Estimated by a model fitted to DFT

Pm-3m MgPd(111) on R-3m RbErO2(10-14) was studied in estimated r2SCAN+rVV10 (remark: this method failed a lab check: work of separation), where its separation work equals 0.98 J m-2.

Within estimated r2SCAN+rVV10, a cubic KZnF₃(100)/cubic CuI(110) junction is found to have a separation work of 0.25 J m-2.